Machine-learning estimates, not calculations

{"compound": "film of IrO2 (100) on TiH2 (112)", "method": "ML-estimated r²SCAN+rVV10", "ideal work of separation (W_sep) [J/m^2]": 4.77}
{"compound": "film of FePd (101) on ZrS (001)", "method": "ML-estimated r²SCAN+rVV10", "ideal work of separation (W_sep) [J/m^2]": 1.41}